compound	space group	theory	remark	highest Γ-point phonon frequency [cm-1]
MgMnS2	Pmc2_1	ML-r²SCAN	without LO-TO splitting	345
zinc carbonate (ZnCO3)	P4_122	ML-r²SCAN	without LO-TO splitting	1489
Lu2NiO4	Pbca	ML-r²SCAN+U	without LO-TO splitting	645
LuBi3O6	Ia-3	ML-PBE0	without LO-TO splitting	616